Approximate values from a learned model (not simulated directly):

Calculations on melt-quenched amorphous Si0.54Ga0.3Bi0.16O1.77 with ML-r²SCAN with HSE06's shift (remark: a learned potential made the glass; this method failed a lab check) yield a predicted Tauc band gap of 4.69 eV.
Calculations on amorphous Mo54Ga35Mg11 oxide with ML-r²SCAN with HSE06's shift (remark: a learned potential made the glass; this method failed a lab check) yield a predicted Tauc band gap of 4.14 eV.
Calculations on melt-quenched amorphous Hf0.62Zr0.18Al0.13Si0.07OxNy (N/(N+O) = 0.05) with ML-r²SCAN with HSE06's shift (remark: a learned potential made the glass; this method failed a lab check) yield a predicted Tauc band gap of 4.69 eV.
With ML-r²SCAN with HSE06's shift, we obtain for amorphous H54Al46 oxynitride with 20% N (remark: a learned potential made the glass; this method failed a lab check) a predicted Tauc band gap of 5.37 eV.
Calculations on melt-quenched amorphous Si0.35B0.3Na0.23Al0.12O1.445 with ML-r²SCAN with HSE06's shift (remark: a learned potential made the glass; this method failed a lab check) yield a predicted Tauc band gap of 6.69 eV.
With ML-r²SCAN with HSE06's shift, we obtain for melt-quenched amorphous Ge14Sb17Se35Te34 (remark: a learned potential made the glass; this method failed a lab check) a predicted Tauc band gap of 0.98 eV.
Calculations on melt-quenched amorphous As14S16Se55Te15 with ML-r²SCAN with HSE06's shift (remark: a learned potential made the glass; this method failed a lab check) yield a predicted Tauc band gap of 1.20 eV.
Calculations on melt-quenched amorphous Al0.53Y0.42Si0.05O1.525 with ML-r²SCAN with HSE06's shift (remark: a learned potential made the glass; this method failed a lab check) yield a predicted Tauc band gap of 5.79 eV.
Calculations on amorphous Si73La15Pt12 oxide with ML-r²SCAN with HSE06's shift (remark: a learned potential made the glass; this method failed a lab check) yield a predicted Tauc band gap of 5.31 eV.
With ML-r²SCAN with HSE06's shift, we obtain for melt-quenched amorphous Te0.48Sc0.26Pb0.26O1.61 (remark: a learned potential made the glass; this method failed a lab check) a predicted Tauc band gap of 3.57 eV.
With ML-r²SCAN with HSE06's shift, we obtain for melt-quenched amorphous As4Ga16Se45Te35 (remark: a learned potential made the glass; this method failed a lab check) a predicted Tauc band gap of 0.83 eV.
Calculations on amorphous Si68Bi32 oxide with ML-r²SCAN with HSE06's shift (remark: a learned potential made the glass; this method failed a lab check) yield a predicted Tauc band gap of 4.49 eV.
With ML-r²SCAN with HSE06's shift, we obtain for amorphous Y94Ta6 oxide (remark: a learned potential made the glass; this method failed a lab check) a predicted Tauc band gap of 5.13 eV.
With ML-r²SCAN with HSE06's shift, we obtain for melt-quenched amorphous Al0.86Si0.14OxNy (N/(N+O) = 0.11) (remark: a learned potential made the glass; this method failed a lab check) a predicted Tauc band gap of 5.34 eV.
Calculations on melt-quenched amorphous Ta0.77Si0.13P0.1O2.435 with ML-r²SCAN with HSE06's shift (remark: a learned potential made the glass; this method failed a lab check) yield a predicted Tauc band gap of 4.79 eV.
Calculations on melt-quenched amorphous Ga21La51Se28 with ML-r²SCAN with HSE06's shift (remark: a learned potential made the glass; this method failed a lab check) yield a predicted Tauc band gap of 2.21 eV.
Calculations on melt-quenched amorphous 64TiO2–36ZnO (mol%) with ML-r²SCAN with HSE06's shift (remark: a learned potential made the glass; this method failed a lab check) yield a predicted Tauc band gap of 4.05 eV.
With ML-r²SCAN with HSE06's shift, we obtain for melt-quenched amorphous As39Sn16Te45 (remark: a learned potential made the glass; this method failed a lab check) a predicted Tauc band gap of 0.44 eV.
With ML-r²SCAN with HSE06's shift, we obtain for amorphous Zr70Mg30 oxide (remark: a learned potential made the glass; this method failed a lab check) a predicted Tauc band gap of 5.25 eV.
With ML-r²SCAN with HSE06's shift, we obtain for melt-quenched amorphous As10Sb47Te43 (remark: a learned potential made the glass; this method failed a lab check) a predicted Tauc band gap of 0.48 eV.
With ML-r²SCAN with HSE06's shift, we obtain for melt-quenched amorphous Hf0.46Nb0.28Zr0.26O2.14 (remark: a learned potential made the glass; this method failed a lab check) a predicted Tauc band gap of 4.39 eV.
Calculations on melt-quenched amorphous Al32As21S40Sb7 with ML-r²SCAN with HSE06's shift (remark: a learned potential made the glass; this method failed a lab check) yield a predicted Tauc band gap of 1.89 eV.
With ML-r²SCAN with HSE06's shift, we obtain for melt-quenched amorphous Nb12Se56Te32 (remark: a learned potential made the glass; this method failed a lab check) a predicted Tauc band gap of 0.90 eV.
Calculations on amorphous Ti42As41Ca11La6 oxide with ML-r²SCAN with HSE06's shift (remark: a learned potential made the glass; this method failed a lab check) yield a predicted Tauc band gap of 4.30 eV.
Calculations on amorphous Ga10Se90 with ML-r²SCAN with HSE06's shift (remark: a learned potential made the glass; this method failed a lab check) yield a predicted Tauc band gap of 1.35 eV.
Calculations on melt-quenched amorphous Al0.57Y0.22Si0.21O1.605 with ML-r²SCAN with HSE06's shift (remark: a learned potential made the glass; this method failed a lab check) yield a predicted Tauc band gap of 6.12 eV.
With ML-r²SCAN with HSE06's shift, we obtain for melt-quenched amorphous Si0.86Y0.14OxNy (N/(N+O) = 0.48) (remark: a learned potential made the glass; this method failed a lab check) a predicted Tauc band gap of 4.82 eV.
Calculations on amorphous Al43Te40Ga17 with ML-r²SCAN with HSE06's shift (remark: a learned potential made the glass; this method failed a lab check) yield a predicted Tauc band gap of 1.39 eV.
With ML-r²SCAN with HSE06's shift, we obtain for melt-quenched amorphous Si0.7Hf0.23Zn0.07O1.93 (remark: a learned potential made the glass; this method failed a lab check) a predicted Tauc band gap of 6.20 eV.
With ML-r²SCAN with HSE06's shift, we obtain for melt-quenched amorphous Zr0.7Ta0.17Nb0.13O2.15 (remark: a learned potential made the glass; this method failed a lab check) a predicted Tauc band gap of 4.55 eV.
With ML-r²SCAN with HSE06's shift, we obtain for melt-quenched amorphous Hf0.38Ta0.25Zr0.21Sr0.16O1.965 (remark: a learned potential made the glass; this method failed a lab check) a predicted Tauc band gap of 5.06 eV.
With ML-r²SCAN with HSE06's shift, we obtain for amorphous Nb58Ti26Ge10Si6 oxide (remark: a learned potential made the glass; this method failed a lab check) a predicted Tauc band gap of 4.19 eV.